Machine-learning estimates, not calculations

formula	space group	case	functional	migration barrier [eV]
silicon carbide	P6₃mc, hexagonal	interstitial hafnium diffusion, 4H, charge state +2	estimated r²SCAN	2.42
Al2O3	R-3c	Co migration by the interstitial mechanism, corundum, charge 0	ML-estimated HSE06	1.69
hafnium oxide	P2₁/c, monoclinic	interstitial chromium diffusion, monoclinic, charge state +2	estimated r²SCAN	2.91
aluminum arsenide	F-43m, cubic	interstitial niobium diffusion, zinc-blende, charge state +5	estimated HSE06	2.39
ZrSiO4	I41/amd	Ag migration by the interstitial mechanism, zircon-type, charge 0	ML-HSE06	0.07
ZnTe	F-43m	Cr migration by the interstitial mechanism, zinc-blende, charge +1	estimated r²SCAN	0.55
C	Fd-3m	As migration by the interstitial mechanism, diamond-cubic, charge 0	surrogate r²SCAN	3.77